Crystal; Space group; Theory; Effective longitudinal optical phonon frequency [meV]
cubic YAl3Sb4; P-43m; ML-r2SCAN+rVV10 and r2SCAN; 31.1
CsLaTe2; R-3m; ML-r2SCAN+rVV10 and r2SCAN; 18.0
rhombohedral SrBi2Se4; R-3m; ML-r2SCAN+rVV10 and r2SCAN; 18.4
triclinic Ba2Cd2CoF10; P-1; ML-DFT-r2SCAN; 38.7
orthorhombic Al2GeO5; Pnnm; ML-DFT-r2SCAN; 84.2
monoclinic Ba3Zn3AgH2O9; P2_1; ML-DFT-r2SCAN; 40.2
orthorhombic Hf2Zr2ZnCoNi2O12; Cmcm; ML-r2SCAN+U; 68.5
monoclinic CaSmNbO5; C2/c; ML-DFT-r2SCAN; 63.3